Surrogate-model predictions

Task: estimate the ML-predicted r2SCAN+rVV10 result for Ta2C(10-10) on top of InI(010) (remark: this method failed a lab check: work of separation).
Answer: work of interfacial separation 2.26 J m⁻²

Task: estimate the ML-predicted r2SCAN+rVV10 result for Rh(001) on W2C(101) (ζ-Fe2N structure) (remark: this method has passed no lab check, and failed one on pairs that react).
Answer: work of separation (WoS) 5.13 J m⁻²

Task: estimate the ML-predicted r2SCAN+rVV10 result for Pm-3m HfRu(111) on R-3m RbHoS2(10-14) (remark: this method failed a lab check: work of separation).
Answer: work of interfacial separation 1.66 J m⁻²

Task: estimate the ML-predicted r2SCAN+rVV10 result for P6/mmm YB2(11-20) on R-3m CuGaO2(01-12) (remark: this method failed a lab check: work of separation).
Answer: work of interfacial separation 1.41 J m⁻²

Q: What does ML-predicted r2SCAN+rVV10 give for Zr3AlN(010) on top of MoSi2(001)?
A: The work of interfacial separation is 4.17 J m⁻².

Q: What does ML-predicted r2SCAN+rVV10 give for PdHg(111) on top of CuRhO2(01-12) (remark: this method failed a lab check: work of separation)?
A: The work of interfacial separation is 1.56 J m⁻².

Q: What does ML-predicted r2SCAN+rVV10 give for Fm-3m HfB12(111) on P63/mmc Ti2GaN(0001)?
A: The work of interfacial separation is 8.55 J m⁻².

Task: estimate the ML-predicted r2SCAN+rVV10 result for CaCO3(10-11) on top of CdP2(110).
Answer: work of interfacial separation 0.77 J m⁻²

Q: What does ML-predicted r2SCAN+rVV10 give for AgMg(110)/ZnO(10−10) (remark: this method failed a lab check: a work of adhesion's change between two substrates)?
A: The work of separation (WoS) is 1.43 J m⁻².

Task: estimate the ML-predicted r2SCAN+rVV10 result for Cr2AlC(10-10) on top of TaN(10-10) (P-6m2).
Answer: work of interfacial separation 1.72 J m⁻²

Q: What does ML-predicted r2SCAN+rVV10 give for LaZn(111) on top of ThNi2(0001)?
A: The work of interfacial separation is 3.27 J m⁻².

Q: What does ML-predicted r2SCAN+rVV10 give for Pb(100) on top of InNbO4(010) (remark: this method failed a lab check: work of separation)?
A: The work of interfacial separation is 0.62 J m⁻².